Neural-network predictions for possibly hypothetical materials (not calculations).

compound	space group	system	method	result
ThPtPb	F-43m, cubic	absolute temperature 300 K	ML-DFT-r2SCAN	isotopically pure lattice thermal conductivity 4.9 W/(m K)
In2GaAlGeTe4	P1, triclinic	temperature: 300	ML-r²SCAN+rVV10	mean lattice thermal conductivity with one isotope of each element at 300 K by the Boltzmann equation in r2SCAN 4.4 W/(m K)
Pr2SiO4(TiN2)	P-1, triclinic	absolute temperature 300 K	ML-DFT-r2SCAN	isotopically pure lattice thermal conductivity 3.15 W/(m K)
Zn2SnS4	P-42m, tetragonal	absolute temperature 300 K	ML-r²SCAN+rVV10	isotopically pure lattice thermal conductivity 11.9 W/(m K)
Y4Ti3O12	P-1, triclinic	absolute temperature 300 K	ML-DFT-r2SCAN	isotopically pure lattice thermal conductivity 4.7 W/(m K)
Ra3Gd4O9	R-3, rhombohedral	-	ML-DFT-r2SCAN	mean lattice thermal conductivity with one isotope of each element at 300 K by the Boltzmann equation in r2SCAN 1.45 W/(m K)
Cd3Al2Se6	R-3m, rhombohedral	temperature: 300	ML-r²SCAN+rVV10	mean lattice thermal conductivity with one isotope of each element at 300 K by the Boltzmann equation in r2SCAN 1.67 W/(m K)
Rb2HfSi3O9	P6_3/m, hexagonal	absolute temperature 300 K	ML-DFT-r2SCAN	isotopically pure lattice thermal conductivity 2.00 W/(m K)
KCa3TaO6	R-3c, rhombohedral	absolute temperature 300 K	ML-DFT-r2SCAN	isotopically pure lattice thermal conductivity 3.16 W/(m K)
La3Au2Ga3O12	Ia-3d, cubic	absolute temperature 300 K	ML-DFT-r2SCAN	isotopically pure lattice thermal conductivity 7.7 W/(m K)
Rb4NaLi3O4	I-43m, cubic	absolute temperature 300 K	ML-DFT-r2SCAN	isotopically pure lattice thermal conductivity 1.39 W/(m K)
Ca6TiO8	Fm-3m	-	ML-DFT-r2SCAN	mean lattice thermal conductivity with one isotope of each element at 300 K by the Boltzmann equation in r2SCAN 8.1 W/(m K)
MgInH5	C222_1, orthorhombic	-	ML-r²SCAN+rVV10	mean lattice thermal conductivity with one isotope of each element at 300 K by the Boltzmann equation in r2SCAN 7.0 W/(m K)
MgSc2GeN4	I-42m, tetragonal	-	ML-DFT-r2SCAN	mean lattice thermal conductivity with one isotope of each element at 300 K by the Boltzmann equation in r2SCAN 45 W/(m K)
CaGe3O4	P-62c	at 300 K	ML-DFT-r2SCAN	isotopically pure lattice thermal conductivity 6.1 W/(m K)
AgSb3O5	Pna2_1, orthorhombic	absolute temperature 300 K	ML-DFT-r2SCAN	isotopically pure lattice thermal conductivity 0.81 W/(m K)